These calculated values have been blurred a little, so none is exact.

The table lists the approximate DFT-HSE06 (0/-1) acceptor level below the conduction band for Al on Ge's site next to In on Ge's site in diamond-cubic Ge (Fd-3m) as about 0.9 eV.
Using approximate DFT-HSE06, we find that the (+1/0) donor level below the conduction band for Al on Hf's site next to La on Hf's site in HfZrO4 (Pc, an ordered alloy) (remark: the host may rearrange around Al_Hf–La_Hf(+1); the host may rearrange around Al_Hf–La_Hf(0)) is about 4.80 eV.
In the approximate DFT-HSE06 description of the V$_{\mathrm{Ga}}$-V$_{\mathrm{O}}$ associate in monoclinic Ga$_{2}$O$_{3}$ (remark: a lower state of v_Ga–v_O(+2) may be missing; v_Ga–v_O can rearrange into a lower defect), the (+2/0) transition level below the conduction band is 3.08 eV.
For reference, the approximate DFT-HSE06 (0/-1) acceptor level below the conduction band for the Al$_{\mathrm{Si}}$-Ge$_{\mathrm{Si}}$ associate in 4H-SiC is about 2.53 eV.
We report the approximate DFT-HSE06 (0/-2) transition level below the conduction band for the Ca$_{\mathrm{Al}}$-H$_{\mathrm{i}}$ associate in corundum (Al$_{2}$O$_{3}$) as about 2.21 eV.
Modelling the N$_{\mathrm{O}}$-Li$_{\mathrm{i}}$ associate in β-Ga$_{2}$O$_{3}$ with approximate DFT-HSE06, one finds that the (+2/+1) double donor level below the conduction band is 2.97 eV.
Approximate DFT-HSE06 | the Nb$_{\mathrm{Zr}}$-Y$_{\mathrm{Zr}}$ associate in monoclinic ZrO$_{2}$ | (+1/0) donor level below the conduction band | about 4.8 eV
For the (0/-1) acceptor level below the conduction band for the Mg$_{\mathrm{Sc}}$-N$_{\mathrm{O}}$ associate in cubic Sc$_{2}$O$_{3}$, the approximate DFT-HSE06 value is 3.92 eV.
Approximate DFT-HSE06 (0/-1) acceptor level below the conduction band for O on As's site next to a vacancy of Ga in zinc-blende GaAs (F-43m): about 1.32 eV.
Checked the approximate DFT-HSE06 (+5/+4) transition level below the conduction band for the Hf$_{\mathrm{Al}}$-N$_{\mathrm{O}}$ associate in rhombohedral LaAlO$_{3}$ (remark: Hf_Al–N_O(+5) is lower with its parts further apart; Hf_Al–N_O(+5) may not be converged; Hf_Al–N_O(+4) has rearranged away from the named sites; Hf_Al–N_O(+4) may not be converged) and got 4.8 eV.
Approximate DFT-HSE06 predicts the (+2/0) transition level below the conduction band for O on N's site next to Si on Al's site in wurtzite AlN (P63mc) to be 1.99 eV.
The (+1/0) donor level below the conduction band for the B$_{\mathrm{Si}}$-Mg$_{\mathrm{Si}}$ associate in 4H-SiC (P6$_{3}$mc) (remark: B_Si–Mg_Si can rearrange into a lower defect), according to approximate DFT-HSE06, is about 3.06 eV.
The approximate DFT-HSE06 functional places the (0/-1) acceptor level below the conduction band for In on Hf's site next to Sn on Hf's site in monoclinic HfO2 (P21/c) at 4.9 eV.
Evaluating the (0/-1) acceptor level below the conduction band for Ga$_{\mathrm{Zr}}$ in m-ZrO$_{2}$ with approximate DFT-HSE06 gives 4.7 eV.
The approximate DFT-HSE06 (0/-2) transition level below the conduction band for the B$_{\mathrm{Si}}$-F$_{\mathrm{i}}$ associate in zincblende SiGe (alloy with ordered site occupancy) (remark: B_Si–F_i(0) can rearrange into a lower defect; B_Si–F_i can rearrange into a lower defect) is 0.1 eV.
